| Crystal | Theory | Remark | Density [g/cm³] |
|---|---|---|---|
| melt-quenched amorphous Hf0.8Sr0.2OxNy (N/(N+O) = 0.27) | ML-r²SCAN+rVV10 | a learned potential made the glass | 8.57 |